ML-r2SCAN meta-GGA gives Rh and O on each other's sites in CrRh3O6 (Pbca) (charge: 0) an energy to exchange two nearby atoms of 6.49 eV.
ML-r2SCAN meta-GGA gives Ba and Ca on each other's sites in Ba2CaWO6 (Fm-3m) (charge: 0) an energy to exchange two nearby atoms of 3.28 eV.
ML-r2SCAN meta-GGA predicts that Sc/S site exchange in ZnSc₂S₄ (zinc scandium sulfide) (Imma, orthorhombic) (charge: 0) has an energy to exchange two nearby atoms of 6.72 eV.
ML-r2SCAN+rVV10 predicts that N and O on each other's sites in Si14H28Fe3N6O20P4 (P-1) (charge: 0) has an energy to exchange two nearby atoms of 0.17 eV.
ML-r2SCAN meta-GGA predicts that Ni/Sn site exchange in Ni-Sn compound NiSn (P6₃/mmc, hexagonal) (charge: 0) has an energy to exchange two nearby atoms of 3.17 eV.
ML-r2SCAN+rVV10 gives As and Te on each other's sites in As2Te3 (P21/m) (charge: 0) an energy to exchange two nearby atoms of 0.55 eV.
ML-r2SCAN meta-GGA gives Bi and Cr on each other's sites in Cr4Bi3 (Cm) (charge: 0) an energy to exchange two nearby atoms of 1.93 eV.
ML-r2SCAN meta-GGA gives Ba and Bi on each other's sites in Ba5Bi3 (P63/mcm) (charge: 0) an energy to exchange two nearby atoms of 4.02 eV.
ML-r2SCAN meta-GGA predicts that B/Bi site exchange in Ag₂BiBS₄ (I4̄, tetragonal) (charge: 0) has an energy to exchange two nearby atoms of 2.06 eV.
ML-r2SCAN meta-GGA gives Ir and Gd on each other's sites in GdTe2Ir2ClO10 (P-1) (charge: 0) an energy to exchange two nearby atoms of 2.74 eV.
ML-r2SCAN meta-GGA predicts that Mg/Hf site exchange in Mg-Hf-Ni compound Mg₂HfNi₉ (R3̄m, rhombohedral) (charge: 0) has an energy to exchange two nearby atoms of 0.36 eV.
ML-r2SCAN meta-GGA gives Si/Sn site exchange in ordered Si₀.₆Sn₀.₄ (Pnma, orthorhombic) (charge: 0) an energy to exchange two nearby atoms of 0.16 eV.
ML-r2SCAN meta-GGA predicts that Ga/Cs site exchange in Cs-Ga-Bi compound Cs₃GaBi₂ (Ibam, orthorhombic) (charge: 0) has an energy to exchange two nearby atoms of 2.45 eV.
ML-r2SCAN meta-GGA predicts that Ac and Cs on each other's sites in Cs2AcPuO6 (Fm-3m) (charge: 0) has an energy to exchange two nearby atoms of 1.22 eV.
ML-r2SCAN meta-GGA predicts that Co and In on each other's sites in Pr5Zn2In3Co10 (P-6m2) (charge: 0) has an energy to exchange two nearby atoms of 0.63 eV.
ML-r2SCAN+U gives Mg/Mn site exchange in Mg₁₄ZnMnO₁₆ (magnesium zinc manganese oxide) (P4/mmm, tetragonal) (charge: 0) an energy to exchange two nearby atoms of -0.37 eV.
ML-r2SCAN meta-GGA gives Re and C on each other's sites in MoRe2PtC2 (P-6m2) (charge: 0) an energy to exchange two nearby atoms of 4.84 eV.
ML-r2SCAN+U gives Cu and Y on each other's sites in Y14Cu15AgO37 (P21) (charge: 0) an energy to exchange two nearby atoms of 1.36 eV.
ML-r2SCAN meta-GGA gives Zn/Mg site exchange in Y-Mg-Zr-Zn compound Y₅MgZr₃Zn₂ (P4/mbm, tetragonal) (charge: 0) an energy to exchange two nearby atoms of 0.12 eV.
ML-r2SCAN meta-GGA predicts that S/Ni site exchange in NiS₉O₃F₂₆ (C2/m, monoclinic) (charge: 0) has an energy to exchange two nearby atoms of 2.39 eV.
ML-r2SCAN meta-GGA gives S/Li site exchange in Li₃PaS₄ (lithium protactinium sulfide) (P2/c, monoclinic) (charge: 0) an energy to exchange two nearby atoms of 3.13 eV.
ML-r2SCAN meta-GGA gives In/La site exchange in La₃InN (lanthanum indium nitride) (Pm3̄m, cubic) (charge: 0) an energy to exchange two nearby atoms of 4.40 eV.
ML-r2SCAN meta-GGA gives Ag and Sb on each other's sites in Ag3SbSe4 (I-42m) (charge: 0) an energy to exchange two nearby atoms of 1.88 eV.
ML-r2SCAN meta-GGA predicts that N/Si site exchange in Si₂₁CN₂ (P4̄3m, cubic) (charge: 0) has an energy to exchange two nearby atoms of 1.83 eV.
ML-r2SCAN meta-GGA gives Nb and Fe on each other's sites in FeNb2O6 (P21/c) (charge: 0) an energy to exchange two nearby atoms of 1.05 eV.
ML-r2SCAN meta-GGA gives Co and Ge on each other's sites in Co21Ge2Ir6 (Fm-3m) (charge: 0) an energy to exchange two nearby atoms of -0.03 eV.
ML-r2SCAN meta-GGA gives V and Zn on each other's sites in VZn16 (Cmcm) (charge: 0) an energy to exchange two nearby atoms of 1.09 eV.
ML-r2SCAN+rVV10 predicts that La and Nd on each other's sites in La2Nd2F (P4/mmm) (charge: 0) has an energy to exchange two nearby atoms of 0.00 eV.
ML-r2SCAN meta-GGA gives Te/Mg site exchange in Na₃AgMgTeO₆ (C2, monoclinic) (charge: 0) an energy to exchange two nearby atoms of 3.17 eV.
ML-r2SCAN meta-GGA predicts that Hf/Sc site exchange in Sc₂HfN₂ (scandium hafnium nitride) (Immm, orthorhombic) (charge: 0) has an energy to exchange two nearby atoms of 0.12 eV.
ML-r2SCAN meta-GGA predicts that Sr and Mg on each other's sites in Ba2SrMg3In6Sn3 (Cm) (charge: 0) has an energy to exchange two nearby atoms of 0.83 eV.
ML-r2SCAN+U predicts that Sb/Cr site exchange in SbCrO₃ (P1̄, triclinic) (charge: 0) has an energy to exchange two nearby atoms of 2.70 eV.